## RaPd3P2 (C2/m)
ML-r2SCAN meta-GGA results
remark: without LO-TO splitting
highest Γ-point phonon frequency: 337 cm-1